These calculated values have been blurred a little, so none is exact

## monoclinic HfO2 [No. 14], diffusion of interstitial copper, q=+1
approximate r2SCAN results
(1 0 0) in-plane migration barrier: 1.69 eV